AuPdCa6 (space group R-3, No. 148) was studied in ML-r2SCAN meta-GGA, where its estimated band gap equals 0.00 eV.